The following values are all machine-learning estimates of the named functional's results, rather than calculations or measurements. Some random noise has been added.

In ML-estimated r2SCAN, the segregation energy (negative when the best interface site is more stable than a site inside the semiconductor) associated with an interstitial Al atom at the boundary between Si(001) and a film of Rh2Ge (remark: an idealized interface) is about -3.9 eV.
ML-estimated r2SCAN interfacial segregation energy for Zn at an interstitial site at the plane of contact between HfGe and Si(111) (remark: an idealized interface): -2.1 eV.
We report the ML-estimated r2SCAN bulk-to-interface segregation energy for the Zn_i defect at the Si(001) face beneath a layer of La5Si3 (relaxed from COD 1531377) (remark: an idealized interface) as about -2.0 eV.
The segregation energy (minimum dopant energy over interface sites minus its energy within the semiconductor) that ML-estimated r2SCAN assigns to the ZrGe2/SiGe(110) heterointerface hosting interstitial Ag (remark: an idealized interface) is about -2.1 eV.
The ML-estimated r2SCAN data give the bulk-to-interface segregation energy for an interface between Cu and Si(110) containing Ge occupying one Si site (remark: an idealized interface) as 0.07 eV.
The bulk-to-interface transfer energy (dopant energy at the best interface site minus that in the semiconductor) obtained with ML-estimated r2SCAN for an interface between Er and Si(001) containing Zn at an interstitial site (remark: an idealized interface) is -3.0 eV.
The entry for the Y3Si5/Ge(001) interface with the Pd interstitial (remark: an idealized interface) records the ML-estimated r2SCAN segregation energy (dopant energy at the best interface site minus that inside the semiconductor) as -3.1 eV.
The ML-estimated r2SCAN prediction for the bulk-to-interface segregation energy of the Sc5Si3 (Mn5Si3 type)/SiGe(001) interface with a single B atom replacing Si (remark: an idealized interface) is about -1.08 eV.
